{"formula": "(Dy,Ce)Ox-inserted amorphous SiO2/HfO2 (inserted cations: 75% Dy, 25% Ce)", "xc": "ML-r2SCAN", "remark": "a learned potential made the glass; this method failed a lab check; the HfO2 is largely crystalline", "ΔVth [V]": -0.44}
{"formula": "(In,Dy)Ox-inserted amorphous SiO2/HfO2 (inserted cations: 75% In, 25% Dy)", "xc": "ML-r2SCAN", "remark": "a learned potential made the glass; this method failed a lab check; the HfO2 is largely crystalline", "ΔVth [V]": -0.20}
{"formula": "(P,Be)Ox-inserted amorphous SiO2/HfO2 (inserted cations: 75% P, 25% Be)", "xc": "ML-r2SCAN", "remark": "a learned potential made the glass; this method failed a lab check; the HfO2 is largely crystalline", "ΔVth [V]": -0.31}
{"formula": "(Yb,Dy)Ox-inserted amorphous SiO2/HfO2 (inserted cations: 75% Yb, 25% Dy)", "xc": "ML-r2SCAN", "remark": "a learned potential made the glass; this method failed a lab check; the HfO2 is largely crystalline", "ΔVth [V]": -0.30}
{"formula": "(Pb,Sr)Ox-inserted amorphous SiO2/HfO2 (inserted cations: 75% Pb, 25% Sr)", "xc": "ML-r2SCAN", "remark": "a learned potential made the glass; this method failed a lab check; the HfO2 is largely crystalline", "ΔVth [V]": -1.01}
{"formula": "(Sr,Ta)Ox-inserted amorphous SiO2/HfO2 (inserted cations: 75% Sr, 25% Ta)", "xc": "ML-r2SCAN", "remark": "a learned potential made the glass; this method failed a lab check; the HfO2 is largely crystalline", "ΔVth [V]": -0.93}
{"formula": "amorphous SiO2/HfO2 with an oxide layer of 75% Tm and 25% Ti", "xc": "ML-r2SCAN", "remark": "a learned potential made the glass; this method failed a lab check; the HfO2 is largely crystalline", "ΔVth [V]": -0.16}
{"formula": "(Ta,Pr)Ox-inserted amorphous SiO2/HfO2 (inserted cations: 50% Ta, 50% Pr)", "xc": "ML-r2SCAN", "remark": "a learned potential made the glass; this method failed a lab check; the HfO2 is largely crystalline", "ΔVth [V]": -0.33}